Cd<sub>3</sub>P<sub>4</sub> (space group #227) by ML-HSE06 => electronic part of the relative permittivity (ε<sub>el</sub>) 10.4